# Estimates from a network trained on simulations for possibly hypothetical materials (not simulated directly)

Q: What does ML-DFT-r2SCAN give for ScAg2Zn [Fm-3m]?
A: The smallest principal Drude plasma energy ħω_p is 5.2 eV.

Q: What does ML-DFT-r2SCAN give for ordered NiGa0.5Al0.5 [Pmm2]?
A: The smallest principal Drude plasma energy ħω_p is 5.4 eV.

Task: estimate the ML-DFT-r2SCAN result for Ca2LaRh2 [Immm].
Answer: smallest principal Drude plasma energy ħω_p 2.8 eV

Q: What does ML-DFT-r2SCAN give for ordered Hf0.5Ti0.5P [P-6m2]?
A: The smallest principal Drude plasma energy ħω_p is 2.2 eV.

Q: What does ML-DFT-r2SCAN give for Y3Ag2Ge4 [C2/m]?
A: The smallest principal Drude plasma energy ħω_p is 2.5 eV.

Task: estimate the ML-DFT-r2SCAN result for ScGa3 [P2_1/m].
Answer: smallest principal Drude plasma energy ħω_p 3.3 eV

Task: estimate the ML-DFT-r2SCAN result for Ca2Y4Mg13Se4S15 [I-42m].
Answer: smallest principal Drude plasma energy ħω_p 0.8 eV

Task: estimate the ML-DFT-r2SCAN result for Mg2HfBi9 [P4/mmm].
Answer: smallest principal Drude plasma energy ħω_p 4.3 eV